Formula; Space group; Method; Vibrational free energy at 50 K [meV per atom]
CuBa; No. 221; ML-r2SCAN; 11.6
Ca4CdTe5; No. 166; ML-r²SCAN+rVV10; 20.1
Fr2KCoBr6; No. 71; ML-r²SCAN+U+rVV10; 13.6
Y7Al13GeO32; No. 230; ML-r2SCAN; 82.3
antimony telluride (Sb2Te3); No. 14; ML-r²SCAN+rVV10; 15.2
Zr6AsS4; No. 189; ML-r²SCAN+rVV10; 38.3
Ba2InBS5; No. 36; ML-r²SCAN+rVV10; 39.9
Zn7Co4Sn2; No. 139; ML-r2SCAN; 27.2